Estimated by a model fitted to DFT

* hexagonal Tb(101̄0)/B20 PdGa(100) junction: ML-predicted r²SCAN+rVV10 work of separation 2.9 J/m²
* trigonal Ti₆O(101̄0)/cubic YN(100) junction: ML-predicted r²SCAN+rVV10 (remark: this method failed a lab check: work of separation) work of separation 3.5 J/m²
* pyrochlore Bi₂Ir₂O₇(100)/hexagonal Nb₃Se₄(101̄0) junction: ML-predicted r²SCAN+rVV10 work of separation 2.2 J/m²
* L21 Co₂MnGe(110)/α-Al(110) junction: ML-predicted r²SCAN+rVV10 work of separation 3.4 J/m²
* hexagonal NbN(101̄0)/cubic Ge(100) junction: ML-predicted r²SCAN+rVV10 (remark: this method failed a lab check: work of separation) work of separation 1.6 J/m²
* hexagonal WB₂(0001)/monoclinic Ni₃Sn₄(100) junction: ML-predicted r²SCAN+rVV10 work of separation 3.8 J/m²
* I4/mcm W5Si3(100) on P6/mmm YB2(10-11): ML-predicted r²SCAN+rVV10 work of separation 2.8 J/m²
* tetragonal PdHg(110)/monoclinic Bi₂Se₃O₁₀(111̄) junction: ML-predicted r²SCAN+rVV10 (remark: this method failed a lab check: work of separation) work of separation 0.5 J/m²
* P6/mmm LaZn5(10-10) on Pm-3m ScRh3(100): ML-predicted r²SCAN+rVV10 work of separation 4.2 J/m²
* tetragonal W₅Si₃(110)/cubic Li₂S(110) junction: ML-predicted r²SCAN+rVV10 (remark: this method failed a lab check: work of separation) work of separation 1.1 J/m²
* orthorhombic TaNi₃(010)/α-Ta(110) junction: ML-predicted r²SCAN+rVV10 work of separation 5.4 J/m²
* cubic Si(100)/rhombohedral RbYS₂(112̄0) junction: ML-predicted r²SCAN+rVV10 work of separation 0.9 J/m²
* cubic CeO₂(111)/rhombohedral Ba₃Nb₂O₈(0001) junction: ML-predicted r²SCAN+rVV10 work of separation 0.4 J/m²
* body-centered tetragonal In(101)/hexagonal GaN(0001)B junction: ML-predicted r²SCAN+rVV10 (remark: this method failed a lab check: work of separation) work of separation 2.4 J/m²
* hexagonal Zr₅Al₃C(0001)/hexagonal WS₂(0001) junction: ML-predicted r²SCAN+rVV10 (remark: this method failed a lab check: work of separation) work of separation 1.2 J/m²
* bcc Mo(110)/bct Pa(110) junction: ML-predicted r²SCAN+rVV10 work of separation 4.2 J/m²
* L12 ScRh₃(100)/hexagonal MgTe(112̄0) junction: ML-predicted r²SCAN+rVV10 (remark: this method failed a lab check: work of separation) work of separation 2 J/m²
* cubic Ni₃Ge(100)/tetragonal Hf₃Ge₂(110) junction: ML-predicted r²SCAN+rVV10 work of separation 5.2 J/m²
* Pmmn Ag3Sn(100) on Fd-3m ZnRh2O4(111): ML-predicted r²SCAN+rVV10 (remark: this method failed a lab check: work of separation) work of separation 1.8 J/m²
* rhombohedral NiTiO₃(0001)/antifluorite Li₂O(111) junction: ML-predicted r²SCAN+rVV10 work of separation 1.7 J/m²
* rhombohedral Sb(0001)/monoclinic AlNbO₄(110) junction: ML-predicted r²SCAN+rVV10 (remark: this method failed a lab check: work of separation) work of separation 0.4 J/m²
* α-W(110)/cubic CdSe(100) junction: ML-predicted r²SCAN+rVV10 (remark: this method failed a lab check: work of separation) work of separation 2.3 J/m²
* I-42d CdSnAs2(100) on Pnnm CaCl2(010): ML-predicted r²SCAN+rVV10 work of separation 0.3 J/m²
* orthorhombic Cu₂SnTe₃(010)/monoclinic Ta₆S(100) junction: ML-predicted r²SCAN+rVV10 work of separation 2.1 J/m²